cubic Co3ScO6 (Ia-3, No. 206) by ML-r2SCAN+U -> predicted band gap Eg 2.01 eV
Zr6AlAg3BPd2 (Pm) by ML-DFT-r2SCAN -> predicted band gap Eg 0.00 eV